At the ML-r2SCAN+rVV10 level, Li4Ca6Eu2AlGe3 (P3m1, trigonal) shows an E_f of -0.4 eV/atom. At the ML-r2SCAN level, HfZr3C2 (P-3m1) shows an E_f of -0.7 eV/atom.